Estimates, from a fitted model

For each compound: ML-estimated characteristic Debye temperature [kelvins]; ML-estimated atomic volume [Å³]; ML-estimated formation enthalpy [eV per atom]
Ni<sub>0.1</sub>Cu<sub>0.9</sub>Fe<sub>2</sub>O<sub>4</sub>, 486, 10.48, -1.48
Zr5Ge3Te, 346, 19.85, -1.00
Sr<sub>0.85</sub>Ba<sub>0.15</sub>Co<sub>2</sub>As<sub>2</sub>, 280, 18.87, -0.63
Ta0.94Hf0.06, 259, 18.39, -0.03
Te<sub>2</sub>AuTl, 126, 29.5, -0.15
SrAl<sub>0.89</sub>Ga<sub>0.11</sub>Ge, 265, 25.2, -0.55
K<sub>2</sub>Ba<sub>2</sub>Sb<sub>3</sub> (space group C2/m), 161, 39.7, -0.89
Ni<sub>0.39</sub>Cu<sub>0.61</sub>, 383, 11.36, 0.00